Values estimated by a neural network for real and hypothetical materials

Crystal & Space group & System & Method & Remark & Result \\
\hline
Nb$_3$TiN & C2/m & (20-1) face & ML-r²SCAN & - & E$_{vac}$ − E$_F$ 4.12 eV \\
Ba6SrZr(BO3)6 & R-3 & C on O's site & ML-HSE06 & further charges may be stable & trap level E$_t$ − E$_v$ (+/0) 2.73 eV \\